Machine-learning estimates, not calculations

Calculations on the As_Si-Be_i complex in 4H-SiC with ML-HSE06 yield an energy released by the reaction As_Si(+1) + Be_i(0) → As_Si–Be_i(+1) of 0.23 eV.
Calculations on the Y_Hf-Co_i complex in m-HfO2 with ML-estimated HSE06 yield a binding energy (positive if they attract) (Y_Hf(-1) + Co_i(0) → Y_Hf–Co_i(-1)) of 0.22 eV.